Formula & Space group & System & Method & Remark & Result \\
\hline
orthorhombic Ti6Mo2N9 & No. 44 & N diffusion via vacancies, path: the easiest & ML-r2SCAN on a learned potential's paths & - & migration barrier 2.78 eV \\
hexagonal Mg2Hf3O8 & No. 186 & - & ML-HSE06 with spin-orbit coupling where it matters, over all directions & - & average electron effective mass 1.13 m0 \\
BiTeCl & Pbca & - & ML-HSE06+D3 & - & predicted band gap 1.77 eV \\
In0.9375Ga0.0625As0.9375Sb0.0625/AlSb on GaSb(110) & - & - & ML-HSE06+SOC & this method failed a lab check & conduction band lineup (AlSb measured from In0.9375Ga0.0625As0.9375Sb0.0625) 1.43 eV \\
YTiTaO6 & Cm & - & ML-r²SCAN & - & average electron effective mass 5.0 m0 \\
trigonal NaK2YSb2 & No. 164 & - & ML-r²SCAN & - & hole effective mass m_h* 0.45 m0 \\
orthorhombic WCoBe & No. 74 & (001) slab & ML-r²SCAN & - & workfunction 4.51 eV \\
cubic Li4B3NbO8 & No. 220 & - & ML-r²SCAN & - & predicted band gap 1.52 eV \\
HfTe3(001) [P21/m]/InAs(110) [F-43m] interface & - & - & ML-r2SCAN+rVV10 & this method failed a lab check & ideal work of separation 0.28 J m-2 \\
monoclinic AcMn3SeF7 & No. 14 & - & ML-r²SCAN & without LO-TO splitting & ω_max(Γ) 428 cm⁻¹ \\
rhombohedral ordered LiSr0.5Ca0.5Cl3 & No. 146 & - & ML-r2SCAN+rVV10 & - & hole effective mass m_h* 4.5 m0 \\
tetragonal BaZnAsF & No. 129 & Ba vacancy, growth conditions giving the lowest defect formation energy & ML-r2SCAN with HSE06 band edges & further charges may be stable & formation energy with the Fermi level at midgap 1.66 eV \\